* solid solution of beryllium in copper at a temperature of 750 K: ML-r²SCAN Gibbs energy of GB segregation -0.40 eV
* Li6O(AsO4)Br(211) surface (space group F-43m, cubic), from the bulk band edges: ML-HSE ionization energy 7.36 eV
* Cs3KTl3In7S14 (space group R-3, rhombohedral): ML-DD-r²SCANH with spin-orbit coupling predicted bandgap energy 3.15 eV
* CaCoPb(210) surface (space group Pnma, orthorhombic): ML-r²SCAN+rVV10 E_vac − EF 3.60 eV
* Cs2Ag2TiTe4(010) surface (space group C222, orthorhombic): ML-r²SCAN ionization energy 2.21 eV
* Ti2Ge2O7 (space group P-1): ML-r²SCAN+U K0 141 GPa
* Zn12As7S2(110) surface (space group C2/m, monoclinic): ML-r²SCAN surface energy per unit area 0.44 J/m²
* amorphous Si53Li27Zr20 oxide: ML-r²SCAN with HSE06's shift (remark: a learned potential made the glass; this method failed a lab check) predicted Tauc optical gap 5.87 eV